Machine-learning estimates, not calculations

TiAlN2(110) (P4/mmm) [rock salt (100)]/Hf2Si(001) (I4/mcm) | ML-estimated r²SCAN+rVV10 | work per unit area to separate the interface into two free surfaces: 3.3 J/m2
ZrO2(110) (Fm-3m)/ZnTiO3(10-14) (R-3) | ML-estimated r²SCAN+rVV10 | work per unit area to separate the interface into two free surfaces: 2 J/m2
MnIr(110) (P4/mmm)/PtAl(111) (P2_13) | ML-estimated r²SCAN+rVV10 | work per unit area to separate the interface into two free surfaces: 4 J/m2
P-6m2 MoP(10-11) on Pnnm CaBr2(010) | ML-estimated r²SCAN+rVV10 (remark: this method failed a lab check: work of separation) | work per unit area to separate the interface into two free surfaces: 0.9 J/m2
P63/mmc MnTe(10-10) on Pm-3m Mg3NF3(100) | ML-estimated r²SCAN+rVV10 | work per unit area to separate the interface into two free surfaces: 0.3 J/m2
CuI(10-10) (P6_3mc)/InSe(0001) (R3m) | ML-estimated r²SCAN+rVV10 | work per unit area to separate the interface into two free surfaces: 0.2 J/m2
PbCl2(100) (Pnma)/ZrSiO4(110) (I4_1/amd) | ML-estimated r²SCAN+rVV10 | work per unit area to separate the interface into two free surfaces: 0.6 J/m2
Ag(100) (Fm-3m)/PtGe(101) (Pnma) | ML-estimated r²SCAN+rVV10 | work per unit area to separate the interface into two free surfaces: 2.1 J/m2
P63/mcm Ta5N6(0001) on Fm-3m PtSn2(110) | ML-estimated r²SCAN+rVV10 | work per unit area to separate the interface into two free surfaces: 2.3 J/m2
Ti2C(111) (Fd-3m)/HoTl(111) (Pm-3m) | ML-estimated r²SCAN+rVV10 | work per unit area to separate the interface into two free surfaces: 3 J/m2
HoMg(110) (Pm-3m)/CoB(210) (Pnma) | ML-estimated r²SCAN+rVV10 | work per unit area to separate the interface into two free surfaces: 3.3 J/m2
NbN(10-10) (P-6m2)/CoSi(110) (P2_13) | ML-estimated r²SCAN+rVV10 | work per unit area to separate the interface into two free surfaces: 2.5 J/m2